Surrogate-model predictions

1. face-centered cubic Pb(111)/trigonal SiTe₂(011̄1) stack: estimated r2SCAN+rVV10 work per unit area to separate the interface into two free surfaces 0.59 J m-2
2. hexagonal VP(101̄0)/rhombohedral RbTbSe₂(101̄4) stack: estimated r2SCAN+rVV10 (remark: this method failed a lab check: work of separation) work per unit area to separate the interface into two free surfaces 0.44 J m-2
3. cubic YMg(110)/cubic LuRh₂(110) stack: estimated r2SCAN+rVV10 work per unit area to separate the interface into two free surfaces 3.56 J m-2
4. tetragonal V₃B₂(100)/B1 ErAs(100) stack: estimated r2SCAN+rVV10 work per unit area to separate the interface into two free surfaces 2.79 J m-2
5. hexagonal AuSn(101̄0)/hexagonal InGaO₃(0001) stack: estimated r2SCAN+rVV10 (remark: this method failed a lab check: work of separation) work per unit area to separate the interface into two free surfaces 1.27 J m-2
6. cubic BaSnO₃(100)/orthorhombic BaZnOS(010) stack: estimated r2SCAN+rVV10 work per unit area to separate the interface into two free surfaces 0.8 J m-2
7. rhombohedral PdCoO₂(011̄5)/cubic Co₂MnGa(100) stack: estimated r2SCAN+rVV10 work per unit area to separate the interface into two free surfaces 3.88 J m-2
8. cubic HfN(100)/face-centered cubic Al(110) stack: estimated r2SCAN+rVV10 work per unit area to separate the interface into two free surfaces 1.73 J m-2
9. orthorhombic Ta₅B₆(111)/hexagonal C(0001) stack: estimated r2SCAN+rVV10 work per unit area to separate the interface into two free surfaces 0.61 J m-2
10. cubic LaSb(100)/tetragonal Pt₂Si(100) stack: estimated r2SCAN+rVV10 work per unit area to separate the interface into two free surfaces 1.87 J m-2
11. Fd-3m HfMo2(100) on P-62m Pt2Ge(10-10): estimated r2SCAN+rVV10 work per unit area to separate the interface into two free surfaces 5.11 J m-2
12. P4/nmm HfSiS(001) on Pm-3m TiIr3(100): estimated r2SCAN+rVV10 work per unit area to separate the interface into two free surfaces 2.34 J m-2